Machine-learning estimates, not calculations

ML-predicted HSE06 gives Mo on C's site next to O on C's site in diamond a complex binding energy, Mo_C(+1) + O_C(+1) → Mo_C–O_C(+2) of 3.54 eV.
estimated HSE06 gives a complex of Mn on the Hf sublattice and the Sn-on-Hf substitution at nearest-neighbour separation in monoclinic HfO2 a binding energy (attraction positive) for Mn_Hf(-2) + Sn_Hf(0) → Mn_Hf–Sn_Hf(-2) of 0.09 eV.
surrogate HSE06 predicts that an interstitial Co atom directly beside interstitial Na in monoclinic ZrO2 has a binding energy with the Fermi level at the host's own trapped hole's level of -0.3 eV.
surrogate HSE06 predicts that the Lu-on-Ga substitution and a single N vacancy on neighbouring sites in wurtzite GaN (P63mc) has a binding energy of the +1 complex of 0.35 eV.